| compound | space group | functional | remark | result |
|---|---|---|---|---|
| ScLa2Zn | Fm-3m | ML-r2SCAN meta-GGA | - | electron-phonon resistivity at 300 K 117 μΩ-cm |
| Cs2Sr14Ge3Te9(10-10) slab | R3 | ML-r²SCAN+rVV10 | - | γ_surf 0.59 J m⁻² |
| In0.5Al0.125Ga0.375As/In0.4375Al0.5625As on InP(110) | - | ML-HSE06 + SOC | this method failed a lab check | conduction-band edge of In0.4375Al0.5625As above that of In0.5Al0.125Ga0.375As 0.45 eV |
| P0.69B0.21Ba0.1O2.14 glass | - | ML-r²SCAN+rVV10 | a learned potential made the glass | E-modulus 44.4 GPa |